NiRh₂RuO₆ (space group P1̄)
functional: ML-r²SCAN
specific heat capacity at constant volume cV (T = 298 K): 0.397 J/(g K)

Ga₂H₂PtO₅ (space group Immm)
functional: ML-r²SCAN
specific heat capacity at constant volume cV (T = 298 K): 0.379 J/(g K)

Cs3Rb2Na6Ti2Au3O11 (space group Pnnm)
functional: ML-r²SCAN
specific heat capacity at constant volume cV (T = 298 K): 0.369 J/(g K)

KSnAsS₃ (space group P2₁/c)
functional: ML-r2SCAN+rVV10
specific heat capacity at constant volume cV (T = 298 K): 0.425 J/(g K)

Ba₂P₆O₁₁ (space group P1)
functional: ML-r²SCAN
specific heat capacity at constant volume cV (T = 298 K): 0.526 J/(g K)

Ge5As4 (space group I4/m)
functional: ML-r²SCAN
specific heat capacity at constant volume cV (T = 298 K): 0.320 J/(g K)

HfAsS₉ (space group P1̄)
functional: ML-r²SCAN
specific heat capacity at constant volume cV (T = 298 K): 0.452 J/(g K)

Al₄HgSb₂P₂Se (space group P1)
functional: ML-r²SCAN
specific heat capacity at constant volume cV (T = 298 K): 0.322 J/(g K)